ML-r2SCAN+rVV10 gives trigonal PbPtI6 (P-31c, trigonal) a volume per atom of 39.1 Å³/atom.
ML-r2SCAN+U shifted to the HSE06 gap gives triclinic La(SO4)2 (P1, triclinic) an E_onset (direct absorption, α = 1/μm) of 1.96 eV.
ML-r2SCAN+rVV10 shifted to the HSE06 gap gives monoclinic Ba6Se5S (C2/m, monoclinic) an α_direct at λ = 589 nm of 0.0 per μm.
ML-r2SCAN+rVV10 predicts that orthorhombic Al6Ga4Te5S20 (Cmcm, orthorhombic) has a hole effective mass along [001] of 3.1 m₀.
ML-DFT (r2SCAN) gives trigonal SrCaO2 (P3_121, trigonal) a refractive index anisotropy (Δn) of 0.006.
ML-r2SCAN+rVV10 gives CuSi2S2O6F6 (Cmc21) a log-log slope of magnetic moment versus volume of -0.01.
ML-r2SCAN+rVV10 predicts that tetragonal C4H6ZnN8 (I4_1/a, tetragonal) has a density of 1.78 g/cc.
ML-r2SCAN+rVV10 predicts that Pm-3m Ca3PN(110) on Ia-3 Sc2O3(110) has an interface dipole of -0.53 eV.
ML-hybrid DFT (HSE06) predicts that tetragonal ZrTiSnO6 (P4_2nm, tetragonal) has a predicted spin-orbit-corrected direct band-gap energy of 3.73 eV.
ML-DFT (r2SCAN) predicts that hexagonal PrNi3Ga2 (P6_3/mmc, hexagonal) has a smallest principal value of unscreened ħω_p of 3.19 eV.
ML-HSE06 + spin-orbit coupling predicts that GaAs0.0625P0.375Sb0.5625/InP on In0.875Al0.125As(001) has a predicted energy gap of GaAs0.0625P0.375Sb0.5625 of 0.59 eV.
ML-DFT (r2SCAN) predicts that orthorhombic Ni8Ga2B (Immm, orthorhombic) has an abs((N_↑ − N_↓)/(N_↑ + N_↓)) at EF of 10.7 %.
ML-DFT (r2SCAN) gives rhombohedral Sc3BiO6 (R-3, rhombohedral) a r2SCAN Eg w/o SOC of 3.18 eV.
ML-DFT (r2SCAN) gives trigonal CaSnWO6 (P-31c, trigonal) a longitudinal elastic wave velocity (vl) of 5.34 km/s.
ML-r2SCAN + spin-orbit coupling predicts that monoclinic Cs6GdYAs4 (C2, monoclinic) has a linear spin-splitting coefficient for holes of 0.1498 eV Å.
ML-r2SCAN and HSE06 predicts that orthorhombic GdBe2CuGeBi2O10 (I2_12_12_1, orthorhombic) has a largest piezoelectric shear constant d of 10.4 pC/N.
ML-r2SCAN+rVV10 with HSE06 band edges gives a Hf2N2S(01-11)/MgSiN2(100) heterostructure a conduction-band offset (Hf2N2S minus MgSiN2) of -2.49 eV.
ML-DFT (r2SCAN) predicts that trigonal Sc3NI2 (P-3m1, trigonal) has a smallest principal value of unscreened ħω_p of 1.17 eV.
ML-DFT (r2SCAN) predicts that SrLaCuS3 (Cmcm) has a polaron binding energy for holes of 82 meV.
ML-r2SCAN+U predicts that a neutral missing titanium atom (v_{Ti}) in cubic MnFe3Ti4O12 (Im-3, cubic) (Ti-rich limit) has a total magnetic moment change ΔM of 2.10 μ_B.
ML-DD-r2SCANH with spin-orbit coupling gives orthorhombic KGe3As3 (Pnma, orthorhombic) a difference between the lowest direct and fundamental band gaps (E_dir − Eg) in DD-r2SCANH of 0.069 eV.
ML-r2SCAN shifted to the HSE06 gap + spin-orbit coupling gives orthorhombic AgGaCl3Br (Cmce, orthorhombic) an E_onset (direct absorption, α = 10/μm) of 5.18 eV.
ML-r2SCAN+U gives SrCoOsO6 (P312) a largest sphere-integrated spin magnetic moment of 0.60 μ_B.
ML-DFT (r2SCAN) gives the (100) tetragonal LaScO2S surface (P4mm, tetragonal) an occupied surface-state energy referenced to the valence band top of 0.57 eV.